Surrogate-model predictions

Within ML-HSE06, the complex formed by sodium on the zirconium site and sodium on the zirconium site in baddeleyite (ZrO$_2$) (remark: shallow levels aren't counted) is found to have a charge-state transition level (2−/4−) referenced to the VBM of 1.93 eV. Within ML-HSE06, As on Si's site next to interstitial vanadium (V, which isn't a vacancy) in diamond cubic Si (space group Fd-3m) (remark: shallow levels aren't counted) is found to have a charge-state transition level (2+/+) referenced to the VBM of 0.54 eV. The complex formed by sulfur on the carbon site and arsenic on the silicon site in 4H-SiC was studied in ML-HSE06 (remark: shallow levels aren't counted), where its charge-state transition level (3+/2+) referenced to the VBM equals 1.29 eV. A vacancy of Ga next to interstitial O in β-Ga2O3 (space group C2/m) was studied in surrogate HSE06 (remark: shallow levels aren't counted), where its charge-state transition level (2+/+) referenced to the VBM equals 1.04 eV. Within surrogate HSE06, Ca on W's site next to P on Se's site in 2H-WSe2 (space group P63/mmc) (remark: shallow levels aren't counted) is found to have a charge-state transition level (0/−) referenced to the VBM of 0.35 eV. The complex formed by manganese on the aluminum site and germanium on the aluminum site in aluminum nitride (AlN) was studied in ML-HSE06 (remark: shallow levels aren't counted), where its charge-state transition level (2+/+) referenced to the VBM equals 0.8 eV. Within estimated HSE06, Be on Al's site next to Ti on Al's site in theta-Al2O3 (space group C2/m) (remark: shallow levels aren't counted) is found to have a charge-state transition level (+/0) referenced to the VBM of 0.47 eV. The complex formed by zinc on the yttrium site and scandium on the yttrium site in bixbyite Y$_2$O$_3$ was studied in surrogate HSE06 (remark: shallow levels aren't counted), where its charge-state transition level (+/0) referenced to the VBM equals 0.93 eV.